Surrogate-model predictions

crystal; space group; case; theory; result
wurtzite ZnO; -; Al on Zn's site next to Br on O's site; ML-predicted HSE06; charge-neutral pair binding energy -0.83 eV
CuAu-type InGaAs2; -; Nb occupying one Ga site next to the Hf-on-In substitution, an ordered alloy; ML-estimated HSE06; complex binding energy, Hf_In(+1) + Nb_Ga(+2) → Hf_In–Nb_Ga(+3) -0.5 eV
rhombohedral LaAlO3; R-3c; Nb on La's site next to Y on La's site; surrogate HSE06; energy released by the reaction Nb_La(-1) + Y_La(0) → Nb_La–Y_La(-1) 0.08 eV
cubic Y2O3; Ia-3; one Hf atom in place of a host Y atom as a nearest neighbour of a single Be atom replacing Y; ML-predicted HSE06; complex binding energy for total charge 0 0.5 eV
zinc-blende GaP; -; N at a site normally held by P directly beside substitutional C on the Ga site; ML-estimated HSE06; binding energy of the +1 complex 0.14 eV
periclase (MgO); -; scandium on the magnesium site beside a chlorine atom occupying an oxygen site; estimated HSE06; complex binding energy, Cl_O(+1) + Sc_Mg(0) → Cl_O–Sc_Mg(+1) 0.22 eV
hexagonal BN; -; Ca substituting for B next to substitutional Na on the B sublattice; ML-predicted HSE06; neutral binding energy 2.57 eV
diamond cubic Si; Fd-3m; nearest-neighbour pair of an extra F atom between lattice sites and interstitial Cr; estimated HSE06; pair binding energy (Cr_i(+1) + F_i(-1) → Cr_i–F_i(0)) 1.06 eV
bixbyite Sc2O3; -; Ni interstitial beside a N atom occupying an O site; surrogate HSE06; binding energy of the pair in charge state +5 -1.09 eV
tetragonal SrTiO3; -; C_Sr substitution paired with interstitial Be; surrogate HSE06; binding energy of the neutral pair 2.05 eV
2H-MoS2; P63/mmc; Y substituting for Mo next to a Li atom at an interstitial site; ML-predicted HSE06; binding energy (positive if they attract) (Fermi level at the valence band's top) 0.49 eV
baddeleyite (O₂Zr); -; substitutional B on the Zr site neighboring the vanadium interstitial; ML-predicted DFT-HSE06; binding energy Eb for Fermi level at the host's own trapped hole's level (energy cost of separating the pair) 1.07 eV
zinc-blende AlAs; -; W on Al's site next to interstitial Ni; ML-predicted HSE06; pair binding energy at total charge -1 0.47 eV
monoclinic HfO2; -; nearest-neighbour pair of substitutional Fe on the Hf site and C at a site normally held by Hf; surrogate HSE06; defect-pair binding energy for C_Hf(+3) + Fe_Hf(+1) → C_Hf–Fe_Hf(+4) -0.05 eV
Hf0.5Zr0.5O2 in hafnia's polar orthorhombic form, with Hf and Zr in alternate (001) planes; -; substitutional Te on the O site next to a single Ta atom replacing Zr; estimated HSE06; charge-neutral pair binding energy 0.58 eV
rutile TiO2; P42/mnm; Si_O-Sn_Ti pair; ML-predicted HSE06; binding energy (positive if they attract) (Si_O(+4) + Sn_Ti(0) → Si_O–Sn_Ti(+4)) 0.23 eV